These notes report only estimates from a machine-learned model of what the named methods would give, not calculations or measurements. Some random noise has been added.

Question: For Te on the Si sublattice sitting between the ZrGe2 film and the Si (100) surface (remark: an idealized interface), what is the segregation energy (minimum dopant energy over interface sites minus its energy within the semiconductor) in ML-predicted r2SCAN meta-GGA? Answer: -2.2 eV.
The ML-predicted r2SCAN meta-GGA data give the segregation energy (negative when the best interface site is more stable than a site inside the semiconductor) for an extra Nb atom between lattice sites sitting between the CaAg film and the Ge (100) surface (remark: an idealized interface) as -2.9 eV.
Result for an interface between VSi2 (CrSi2 type) and Ge (111) containing interstitial Mn (remark: an idealized interface), ML-predicted r2SCAN meta-GGA level, dopant segregation energy (best interface site relative to the semiconductor interior, negative if the interface is preferred): -3.4 eV.
The value we adopt for the ML-predicted r2SCAN meta-GGA interface segregation energy of S substituting for Ge at the junction of Nb3Ge and Ge (110) (remark: an idealized interface) is -3.41 eV.
Going by ML-predicted r2SCAN meta-GGA, the best-site segregation energy for YIr2 on Ge (110) with an interstitial Fe atom at the interface (remark: an idealized interface) should be -2.0 eV.
For Pd (fcc) on SiGe (110) with the Ta_i defect at the interface (remark: an idealized interface), ML-predicted r2SCAN meta-GGA gives the interfacial dopant segregation energy as -4.0 eV.
Evaluating the interfacial segregation energy (energy at the preferred interface site, taking the semiconductor interior as zero) for V3Si (A15) on Ge (100) with one C atom in place of a host Ge atom at the interface (remark: an idealized interface) with ML-predicted r2SCAN meta-GGA gives -2.2 eV.
We consider substitutional Bi on the Si site at the junction of a-ZrO1.71N0.19 and SiGe3 (001) (remark: an idealized interface; a learned potential made the glass), for which the ML-predicted r2SCAN meta-GGA bulk-to-interface segregation energy is -1.4 eV.
Result for Co (hcp) on Ge (110) with one Cl atom in an interstitial position at the interface (remark: an idealized interface), ML-predicted r2SCAN meta-GGA level, segregation energy: -2.1 eV.
